Machine-learning estimates, not calculations

According to ML-predicted r2SCAN+rVV10, barium calcium tungstate (110) covered by erbium antimonide (100) (remark: this method failed a lab check: work of separation) has an ideal work of separation of 1.32 J m⁻².

According to ML-predicted r2SCAN+rVV10, cadmium(0001)/boron nitride (0001) (layered boron nitride type) (remark: this method failed its lab check) has an ideal work of separation of 0.29 J m⁻².

According to ML-predicted r2SCAN+rVV10, Immm Na2PtO2(011) on P4/nmm Ba2OTe(001) has an ideal work of separation of 0.69 J m⁻².

According to ML-predicted r2SCAN+rVV10, copper gallium oxide (01-12) covered by barium germanate (001) has an ideal work of separation of 1.13 J m⁻².

At the ML-predicted r2SCAN+rVV10 level, P6/mmm TiB2(0001) on I41/amd ThSiO4(110) (remark: this method failed a lab check: work of separation) shows an ideal work of separation of 2.36 J m⁻².

According to ML-predicted r2SCAN+rVV10, digallium pentatelluride (100) covered by nickel monoboride (111) (remark: this method failed a lab check: work of separation) has an ideal work of separation of 0.5 J m⁻².

At the ML-predicted r2SCAN+rVV10 level, rhodium(111)/fluorite-type nickel disilicide (110) (remark: this method has passed no lab check, and failed one on pairs that react) shows an ideal work of separation of 4.55 J m⁻².

According to ML-predicted r2SCAN+rVV10, zinc selenide (100) covered by cesium(100) (remark: this method failed a lab check: work of separation) has an ideal work of separation of 0.87 J m⁻².